Estimates from a network trained on simulations (not simulated directly):

GdKO₄ (P4/nbm)
functional: ML-r2SCAN
modulus of elasticity in shear: 39.9 GPa

K₂O (Fd3̄m)
functional: ML-r2SCAN
K0: 28.7 GPa

Re₆Cu₃LiTe₃S₈ (R3̄c)
functional: ML-DD-r2SCANH with spin-orbit coupling
predicted Eg: 1.86 eV

Sc₂Te₃ (R3̄)
functional: ML-r2SCAN
optical permittivity ε_opt: 11.8